Surrogate-model predictions.

compound & space group & theory & ρ(300 K) [μΩ cm] \\
\hline
FePd2Pt3 & Cmmm, No. 65 & ML-DFT (r2SCAN) & 8 \\
Y2Mg8ZnAu5 & P3 & ML-DFT (r2SCAN) & 26 \\
C2Lu2Sn & I4/mmm, No. 139 & ML-DFT (r2SCAN) & 21 \\
Sn2TeAs & Pmmm & ML-PBEsol with spin–orbit coupling & 18 \\
C2CoHf4 & Cmcm, No. 63 & ML-DFT (r2SCAN) & 49 \\
InMn & P4/mmm, No. 123 & ML-DFT (PBEsol) & 25 \\
Ni4Be3Ga2 & I222 & ML-DFT (r2SCAN) & 14 \\
Li3Pt7P4 & C2/m & ML-DFT (r2SCAN) & 77 \\
Ir5Mg & Cmmm, No. 65 & ML-DFT (r2SCAN) & 22 \\
B16Co4Li2UV & C2/m, No. 12 & ML-DFT (r2SCAN) & 47 \\
Ca5Nb2O9 & I4/mmm & ML-DFT (PBEsol) & 38 \\
ScRhGe & Pnma & ML-DFT (r2SCAN) & 53 \\